Approximate values from a learned model for real and hypothetical materials (not simulated directly):

a-Si17.6W6.5La5.2Al3.3O67.4 by ML-r2SCAN+rVV10 (remark: a learned potential made the glass) -> per-atom formation energy -2.92 eV/atom